We used a machine-learned model to estimate what the named method would give for every value below; these are not calculations or measurements. Some random noise has been added.

The value we adopt for the ML-estimated r²SCAN interfacial segregation energy (energy at the preferred interface site, taking the semiconductor interior as zero) of Ni3Ge on Si(111) with the As-on-Si substitution at the interface (remark: an idealized interface) is about -0.7 eV.
The predicted E_bind for neutral pair from neutral constituents (energy cost of separating the pair) for As on Te's site next to Br on Te's site in ZnTe (F-43m), using ML-estimated HSE06, is 1.84 eV.
We report the ML-estimated HSE06 complex binding energy (energy cost of separating the pair) for neutral defects for interstitial B next to interstitial Ta in zinc-blende SiGe (F-43m, an ordered alloy) as 1.9 eV.
The ML-estimated HSE06 pair binding energy (neutral defects, positive if bound) for the Co interstitial neighboring the Ta interstitial in 2H-MoS2 (P63/mmc, no. 194) is 1.7 eV.
For the C-As pair (C(i)–As(Zn)) in ZnSe, we find the ML-estimated HSE06 binding energy of the complex (neutral pair from neutral constituents, positive if bound) to be about 2.61 eV.
This section concerns an interstitial Pd atom paired with O-site P in α-stannous oxide, whose binding energy (positive if they attract) (between neutral defects) in ML-estimated HSE06 is 1.3 eV.
For the binding energy of the complex (isolated defects minus complex) for neutral pair from neutral constituents for a nitrogen-for-selenium substitution next to a chromium-for-zinc substitution in SeZn, the ML-estimated HSE06 value is 2.9 eV.
The ML-estimated r²SCAN result for the relaxed film-substrate work of separation of Co(0001) in contact with zircon-type ZrSiO4(100) across an interface containing C at 7.6 atoms per nm² (remark: not checked against measurements) is 0.8 J m⁻².
According to ML-estimated r²SCAN+rVV10, the work of separation after relaxation for Pb(111) bonded to Si-terminated caesium chloride-type RuSi(111) with 8.8e14 Mg atoms per square centimetre in between (remark: this method has passed no lab check, and failed one on pairs that react) equals about 1.6 J m⁻².
